Estimates, from a fitted model

Columns: ML-estimated Young's modulus [GPa]; ML-estimated formation enthalpy [eV/atom]
Hf0.038Ta0.53V0.09Ti0.342C: 500 -0.81
LaBa<sub>3</sub>PO<sub>3</sub>: 75 -2.66
Ag<sub>2</sub>CuO<sub>2</sub>: 47 -0.41
LiNiAsO4: 140 -1.72
ZrTi<sub>4</sub>C<sub>1.2</sub>S<sub>2.8</sub>N: 250 -1.56
Ti0.68Hf0.32N: 440 -1.84
Fe<sub>0.93</sub>Ti<sub>0.07</sub> (Fm-3m, no. 225): 200 -0.04
Zr<sub>3</sub>Hf<sub>2</sub>C<sub>2</sub>As<sub>3</sub>: 230 -1.20
ordered Ta<sub>0.5</sub>Nb<sub>0.5</sub>GaO<sub>4</sub> (P4<sub>2</sub>/mnm, no. 136): 250 -2.68
CdTiSi2Sb2 (F-43m): 100 -0.23
CoNiCa<sub>2</sub>C<sub>2</sub>: 110 -0.23
AlCo5W6 (Cmmm): 290 -0.08
Ti0.93Hf0.07N: 460 -1.80
Fe3.8Ge0.2N0.95: 150 -0.06
Zr<sub>1.28</sub>Ti<sub>0.72</sub>O<sub>4</sub>: 230 -3.57
Tb<sub>6</sub>O: 77 -0.92
Cu5Pd8: 140 -0.10
Co<sub>1.53</sub>Cr<sub>0.47</sub>FeGe (Fm-3m, no. 225): 210 -0.22
TaRh2: 260 -0.55
Ta<sub>2</sub>Eu<sub>4</sub>Na<sub>2</sub>Rb<sub>2</sub>O<sub>13</sub>: 130 -3.06
TiC0.728N0.182: 480 -1.17
MnCr<sub>2</sub>C: 310 -0.15
Nb<sub>1.26</sub>Mn<sub>1.74</sub>: 210 -0.15
Nd2CdGe2: 110 -0.79